Approximate values from a learned model for materials that may not exist (not simulated directly)

With ML-HSE06, we obtain for a N dopant on a Te site (N_Te) in CuZn2AlTe4 (space group I-42m) (remark: further charges may be stable) a transition level below conduction band (0/-1) of 2.2 eV.
With ML-DD-RSH-CAM, we obtain for a F dopant on a S site (F_S) in diantimony trisulfide (space group P21/c) (remark: further charges may be stable) a transition level below conduction band (0/-1) of 0.6 eV.
With ML-r2SCAN with HSE06 band edges, we obtain for an Al dopant on a Sn site (Al_Sn) in magnesium metastannate (space group R3m) (remark: further charges may be stable) a transition level below conduction band (0/-1) of 2.6 eV.
Calculations on a S dopant on a F site (S_F) in aluminium trifluoride (space group R-3c) with ML-r2SCAN with HSE06 band edges (remark: further charges may be stable) yield a transition level below conduction band (0/-1) of 4.0 eV.
With ML-r2SCAN with HSE06 band edges, we obtain for Sc on Cu's site in Cu3NbSe4 (space group P-43m) (remark: further charges may be stable) a transition level below conduction band (0/-1) of 0.2 eV.
Calculations on a Mg dopant on an Al site (Mg_Al) in BiIn2AlS6 (space group P21/m) with ML-HSE06 (remark: further charges may be stable) yield a transition level below conduction band (0/-1) of 2.3 eV.
Calculations on a F monovacancy (V_F) in CsK3Mg4F12 (space group Cmcm) with ML-r2SCAN+rVV10 with HSE06 band edges (remark: further charges may be stable) yield a transition level below conduction band (0/-1) of 0.8 eV.
Calculations on a Pm dopant on an In site (Pm_In) in ZnIn4As4Se (space group R3m) with ML-r2SCAN+rVV10 with HSE06 band edges (remark: further charges may be stable; 4f levels left out) yield a transition level below conduction band (0/-1) of 0.0 eV.
Calculations on Nb on Cu's site in Cu3NbO2S2 (space group Cmm2) with ML-r2SCAN+rVV10 with HSE06 band edges (remark: further charges may be stable) yield a transition level below conduction band (0/-1) of 0.5 eV.
Calculations on a Te dopant on a Hg site (Te_Hg) in Hg2GeSiP4 (space group I-4) with ML-r2SCAN with HSE06 band edges (remark: further charges may be stable) yield a transition level below conduction band (0/-1) of 0.2 eV.
With ML-HSE06, we obtain for Mg on In's site in CdInPS (space group R3m) (remark: further charges may be stable) a transition level below conduction band (0/-1) of 1.5 eV.
Calculations on a Cu monovacancy (V_Cu) in Cu2YFeS4 (space group I-4) with ML-HSE06 (remark: further charges may be stable) yield a transition level below conduction band (0/-1) of 1.4 eV.
Calculations on N on O's site in YP5O14 (space group C2/c) with ML-HSE06 (remark: further charges may be stable) yield a transition level below conduction band (0/-1) of 5.4 eV.
With ML-r2SCAN with HSE06 band edges, we obtain for interstitial H in YMo2SbO9 (space group C2/c) (remark: further charges may be stable) a transition level below conduction band (0/-1) of 0.4 eV.
With ML-r2SCAN with HSE06 band edges, we obtain for a Fe dopant on a Rh site (Fe_Rh) in Sr3InRhO6 (space group R-3c) (remark: further charges may be stable) a transition level below conduction band (0/-1) of 0.6 eV.
With ML-r2SCAN with HSE06 band edges, we obtain for a Nb dopant on a Mo site (Nb_Mo) in monoclinic zinc molybdenum oxide (remark: further charges may be stable) a transition level below conduction band (0/-1) of 2.8 eV.
With ML-DD-RSH-CAM, we obtain for a Cr dopant on a Zn site (Cr_Zn) in Mn2LiZn2P3 (space group P63/mmc) (remark: further charges may be stable) a transition level below conduction band (0/-1) of 0.5 eV.
Calculations on a Nb dopant on a Ti site (Nb_Ti) in Cu2TiSe3 (space group C2/m) with ML-r2SCAN with HSE06 band edges (remark: further charges may be stable) yield a transition level below conduction band (0/-1) of 0.0 eV.
Calculations on an Ag dopant on a Cd site (Ag_Cd) in stannite Cu2CdGeTe4 with ML-HSE06 (remark: further charges may be stable) yield a transition level below conduction band (0/-1) of 0.7 eV.
Calculations on S on the Zn site (S_Zn) in Mg2ZnS3 (space group Cc) with ML-r2SCAN with HSE06 band edges (remark: further charges may be stable) yield a transition level below conduction band (0/-1) of 1.8 eV.
With ML-DD-RSH-CAM, we obtain for Li on Mg's site in MgGeP2 (space group I-42d) (remark: further charges may be stable) a transition level below conduction band (0/-1) of 2.0 eV.
With ML-DD-RSH-CAM, we obtain for a W dopant on a Ta site (W_Ta) in Sr8TaNb3O18 (space group R32) (remark: further charges may be stable) a transition level below conduction band (0/-1) of 1.2 eV.
With ML-DD-RSH-CAM, we obtain for a N dopant on an O site (N_O) in YZnPO (space group R-3m) (remark: further charges may be stable) a transition level below conduction band (0/-1) of 2.1 eV.
With ML-r2SCAN+rVV10 with HSE06 band edges, we obtain for interstitial F (F_i) in Ga2AuF13 (space group P21/c) (remark: further charges may be stable) a transition level below conduction band (0/-1) of 1.2 eV.